Learned estimates of DFT results for possibly hypothetical materials (not first-principles results).

crystal & space group & case & theory & defect formation energy [eV] \\
\hline
rhombohedral Hf6Te3S2 & R-3m & neutral Te vacancy, Te-rich regime & ML-r2SCAN+rVV10 & 3.4 \\
rhombohedral Tl4RhW3O14 & R-3m & neutral O vacancy, O-rich regime & ML-r2SCAN & 0.1 \\
cubic Ru2MnAl & Fm-3m & neutral Ru vacancy, Ru-rich regime & ML-r2SCAN & 2.3 \\
In7BSe20 & Cm & neutral Se vacancy, Se-rich & ML-r2SCAN+rVV10 & 0.3 \\
trigonal ordered HfTe0.5Se1.5 & P-3m1 & neutral Te vacancy, Te-rich regime & ML-r2SCAN & 3.0 \\
monoclinic SrHfSi2O7 & P2_1/c & neutral O vacancy, O-rich regime & ML-r2SCAN & 5.9 \\
monoclinic aluminum tantalate & C2/m & neutral O vacancy, O-rich regime & ML-HSE06 & 6.4 \\
VPd6Zn & P4/mmm & neutral Zn vacancy, Zn-rich & ML-r2SCAN & 2.4 \\